Formula  Space group  Case  Theory  Remark  Result
ordered InAs0.5P0.5  #122  H_i center, in the growth that favours it most  ML-r²SCAN+rVV10 with HSE06 band edges  further charges may be stable  formation energy with Fermi level in mid gap 1.40 eV
GeIn4S4  #205  Fe_In center  an ML model of the study of a defect (r²SCAN, against HSE06's band edges, with one trapped carrier's self-interaction removed)  further charges may be stable  defect's formation energy in mid-gap, under the growth that favours it 1.41 eV
HgS2Sr  #58  V_Hg center, in the growth that favours it most  ML-r²SCAN with HSE06 band edges  further charges may be stable  formation energy with Fermi level in mid gap 1.36 eV
CuIn2KSe4  #36  Na_K center, in the growth that favours it most  ML-r²SCAN with HSE06 band edges  further charges may be stable  formation energy with Fermi level in mid gap 0.10 eV